Surrogate-model predictions

- P-3m1 BaMg2As2(10-11) on P-3m1 Hf2N2S(01-11): estimated r2SCAN+rVV10 work of separation 0.78 J/m²
- Fd-3m Bi2Ir2O7(111) on P63mc Ru7B3(0001): estimated r2SCAN+rVV10 work of separation 3.48 J/m²
- orthorhombic Pt3Ge2(001)/cubic Li2Se(111): estimated r2SCAN+rVV10 (remark: this method failed a lab check: work of separation) work of separation 0.56 J/m²
- cubic GaN(111)B/trigonal SrMg2N2(0001): estimated r2SCAN+rVV10 work of separation 2.78 J/m²
- I41/amd Sn(110) on P63/mmc Mg(10-10): estimated r2SCAN+rVV10 work of separation 1.3 J/m²
- P21/c Pt5Se4(001) on Fd-3m LaRh2(110): estimated r2SCAN+rVV10 work of separation 2.52 J/m²
- Pm-3m HoHg(110) on P63/mmc Tb(0001): estimated r2SCAN+rVV10 work of separation 2.16 J/m²
- orthorhombic Ir3Si4(100)/cubic VN(100): estimated r2SCAN+rVV10 work of separation 2.04 J/m²
- cubic CoGa(111)/hcp Os(0001): estimated r2SCAN+rVV10 work of separation 4.63 J/m²
- orthorhombic PtGe(001)/bcc K(100): estimated r2SCAN+rVV10 work of separation 1.29 J/m²
- α-Pa(101)/WC-type MoP(10-11): estimated r2SCAN+rVV10 work of separation 4.43 J/m²
- C15 LuIr2(111)/hexagonal WSe2(0001): estimated r2SCAN+rVV10 (remark: this method failed a lab check: work of separation) work of separation 0.99 J/m²
- R-3m PtTe(0001) on P41212 SiO2(100): estimated r2SCAN+rVV10 (remark: this method failed a lab check: work of separation) work of separation 1.05 J/m²
- orthorhombic SrHfO3(001)/fluorite CaF2(111): estimated r2SCAN+rVV10 work of separation 1.05 J/m²
- orthorhombic W2C(010)/tetragonal BaO2(110): estimated r2SCAN+rVV10 (remark: this method failed a lab check: work of separation) work of separation 3.04 J/m²
- rock-salt ThP(100)/trigonal CaMg2As2(10-11): estimated r2SCAN+rVV10 (remark: this method failed a lab check: work of separation) work of separation 1.2 J/m²
- cubic LaB6(111)/cubic LuMg(111): estimated r2SCAN+rVV10 work of separation 2.03 J/m²
- β-Mn-type Mo3Al2C(110)/CsCl-type ThTe(100): estimated r2SCAN+rVV10 work of separation 4.09 J/m²
- tetragonal Y2BiO2(001)/tetragonal ZnGeP2(110): estimated r2SCAN+rVV10 (remark: this method failed a lab check: work of separation) work of separation 2.38 J/m²
- I4/mmm Pa(110) on I41/amd TaBO4(100): estimated r2SCAN+rVV10 (remark: this method failed a lab check: work of separation) work of separation 2.66 J/m²
- film of Ce(001) on YF3(010): estimated r2SCAN+rVV10 (remark: this method failed a lab check: a work of adhesion's change between two substrates) work of separation 0.76 J/m²
- film of AgMg(110) on WO3(−101): estimated r2SCAN+rVV10 (remark: this method failed a lab check: a work of adhesion's change between two substrates) work of separation 1.28 J/m²
- cubic V3Ge(110)/hexagonal Yb3Si5(10-11): estimated r2SCAN+rVV10 work of separation 4.32 J/m²
- cubic C(111)/tetragonal SrMoO4(001): estimated r2SCAN+rVV10 work of separation 2.18 J/m²